Predictions of a model fitted to DFT for possibly hypothetical materials (not simulated directly).

We ran ML-r²SCAN+rVV10 on the (20-21) face of Na-Sr-Bi compound NaSrBi [P-62m, hexagonal] and found that its ionization potential (IP) is 3.3 eV.
We ran ML-r²SCAN on lithium aluminum nitride(130) surface [Ibam, orthorhombic] and found that its ionization potential (IP) is 3.2 eV.
We ran ML-r²SCAN on copper aluminum dioxide(10-11) surface [P63/mmc, hexagonal] and found that its ionization potential (IP) is 4.3 eV.
We ran ML-r²SCAN on the (001) face of strontium molybdate(VI) [I41/a, tetragonal] and found that its ionization potential (IP) is 7.4 eV.